Machine-learning estimates, not calculations

theta-Al2O3 (space group C2/m, #12), complex of Cu substituting for Al and K substituting for Al
functional: ML-HSE06
remark: shallow levels aren't counted
ε(+2/+1) − Ev: 0.21 eV

diamond cubic Si (space group Fd-3m), Sb on Si's site next to interstitial Cu
functional: ML-HSE06
remark: shallow levels aren't counted
ε(+2/+1) − Ev: 0.63 eV